Approximate values from a learned model (not first-principles results)

When the sulfur–selenium anti-site defect pair in ordered BeSe0.5S0.5 (I-42d, no. 122) (charge: 0) is calculated with ML-r²SCAN, the energy to exchange two nearby atoms is 0.01 eV.
When Se and H on each other's sites in La(OH)Se (P21/m) (charge: 0) is calculated with ML-r²SCAN, the energy to exchange two nearby atoms is 4.62 eV.
We ran ML-r²SCAN on the palladium–osmium anti-site defect pair in Y4OsPd3 intermetallic (P4/mmm, no. 123) (charge: 0) and found that its energy to exchange two nearby atoms is 0.02 eV.
We ran ML-r2SCAN+rVV10 on the arsenic–sulfur anti-site defect pair in ZnAlAsS (R3m, no. 160) (charge: 0) and found that its energy to exchange two nearby atoms is 0.09 eV.
We ran ML-r²SCAN on the gallium–vanadium anti-site defect pair in vanadium-gallium (P63/mmc, no. 194) (charge: 0) and found that its energy to exchange two nearby atoms is 0.92 eV.
We ran ML-r²SCAN on the aluminum–gallium anti-site defect pair in ordered Ga0.25Al0.75P (Pm, no. 6) (charge: 0) and found that its energy to exchange two nearby atoms is -0.07 eV.
When Ba and Zn on each other's sites in BaZnSbCl (P4/nmm) (charge: 0) is calculated with ML-r²SCAN, the energy to exchange two nearby atoms is 4.20 eV.
We ran ML-r²SCAN on the neptunium–strontium anti-site defect pair in Sr2NpScRu2O10 (Pmn21, no. 31) (charge: 0) and found that its energy to exchange two nearby atoms is 2.03 eV.
We ran ML-r²SCAN on the silver–germanium anti-site defect pair in Ag6GeO4(SO4) (I41/amd, no. 141) (charge: 0) and found that its energy to exchange two nearby atoms is 5.19 eV.
When the iron–antimony anti-site defect pair in double perovskite Sr2FeSbO6 (P21/c, no. 14) (charge: 0) is calculated with ML-r2SCAN+U, the energy to exchange two nearby atoms is 1.10 eV.
We ran ML-r²SCAN on the gold–rhodium anti-site defect pair in gold rhodium selenide Au3RhSe4 (I-42m, no. 121) (charge: 0) and found that its energy to exchange two nearby atoms is 0.56 eV.
We ran ML-r²SCAN on the aluminum–lithium anti-site defect pair in Li8Al3 intermetallic (P-1, no. 2) (charge: 0) and found that its energy to exchange two nearby atoms is 0.45 eV.
We ran ML-r2SCAN+U on the iron–potassium anti-site defect pair in potassium monoferrite (P41212, no. 92) (charge: 0) and found that its energy to exchange two nearby atoms is 3.91 eV.
We ran ML-r2SCAN+rVV10 on Zn and Mg on each other's sites in MgZn7Te8 (F-43m) (charge: 0) and found that its energy to exchange two nearby atoms is -0.12 eV.
When Ag and Br on each other's sites in AgAlBrCl3 (P1) (charge: 0) is calculated with ML-r2SCAN+rVV10, the energy to exchange two nearby atoms is 2.43 eV.
When the bismuth–germanium anti-site defect pair in Bi2GeSe4 (R-3m, no. 166) (charge: 0) is calculated with ML-r2SCAN+rVV10, the energy to exchange two nearby atoms is 0.03 eV.
We ran ML-r²SCAN on the nickel–hafnium anti-site defect pair in hafnium nickel phosphide Hf4NiP (P4/mcc, no. 124) (charge: 0) and found that its energy to exchange two nearby atoms is 2.94 eV.
We ran ML-r²SCAN on V and Cu on each other's sites in CuV2O6 (P-1) (charge: 0) and found that its energy to exchange two nearby atoms is 2.46 eV.
We ran ML-r²SCAN on the cadmium–tin anti-site defect pair in cadmium tin diphosphide (Pna21, no. 33) (charge: 0) and found that its energy to exchange two nearby atoms is 0.96 eV.
When La and Ag on each other's sites in LaAg2Sn2 (I4/mmm) (charge: 0) is calculated with ML-r²SCAN, the energy to exchange two nearby atoms is 2.68 eV.
When the scandium–silicon anti-site defect pair in scandium monosilicate (Cmc21, no. 36) (charge: 0) is calculated with ML-r²SCAN, the energy to exchange two nearby atoms is 2.83 eV.
When the iron–lithium anti-site defect pair in lithium nickel iron oxide Li3NiFe4O8 (P1, no. 1) (charge: 0) is calculated with ML-r2SCAN+U, the energy to exchange two nearby atoms is 0.40 eV.
We ran ML-r²SCAN on the silver–selenium anti-site defect pair in Ag2V3SeS6 (Pm, no. 6) (charge: 0) and found that its energy to exchange two nearby atoms is 1.60 eV.
When Zn and Ca on each other's sites in CaZn2N2 (P-3m1) (charge: 0) is calculated with ML-r²SCAN, the energy to exchange two nearby atoms is 3.10 eV.
When the gadolinium–protactinium anti-site defect pair in GdPa2 intermetallic (Fd-3m, no. 227) (charge: 0) is calculated with ML-r²SCAN, the energy to exchange two nearby atoms is 0.45 eV.
We ran ML-r2SCAN+rVV10 on the yttrium–tellurium anti-site defect pair in yttrium tritelluride (Pmmm, no. 47) (charge: 0) and found that its energy to exchange two nearby atoms is 2.10 eV.
We ran ML-r²SCAN on the tin–bismuth anti-site defect pair in Ba5Sn2Bi intermetallic (I4/mcm, no. 140) (charge: 0) and found that its energy to exchange two nearby atoms is 0.34 eV.
When the magnesium–scandium anti-site defect pair in magnesium scandium sulfide (Fd-3m, no. 227) (charge: 0) is calculated with ML-r²SCAN, the energy to exchange two nearby atoms is 0.84 eV.
When the barium–tantalum anti-site defect pair in barium tantalum oxide Ba2Ta2O7 (Fd-3m, no. 227) (charge: 0) is calculated with ML-r²SCAN, the energy to exchange two nearby atoms is 4.17 eV.
When Ti and Bi on each other's sites in BiTiO3 (Pnma) (charge: 0) is calculated with ML-r2SCAN+U, the energy to exchange two nearby atoms is 1.99 eV.
When the molybdenum–tantalum anti-site defect pair in Ta5Mo4Mn intermetallic (P4/mmm, no. 123) (charge: 0) is calculated with ML-r²SCAN, the energy to exchange two nearby atoms is 0.06 eV.
When the indium–germanium anti-site defect pair in ZnIn2GeAs4 (I-42m, no. 121) (charge: 0) is calculated with ML-r2SCAN+rVV10, the energy to exchange two nearby atoms is 0.16 eV.